formula & space group & method & rms Fermi velocity [×10⁵ m/s] \\
\hline
Y$_3$Nb$_6$AuCN$_7$ & P$\bar{6}$2m & ML-DFT (r2SCAN) & 3.61 \\